| Crystal | Symmetry | Functional | Lattice vibrational free energy at 200 K [meV per atom] |
|---|---|---|---|
| Bi₄DyEu₇O₈ | P2 | ML-DFT (r2SCAN) | 7.6 |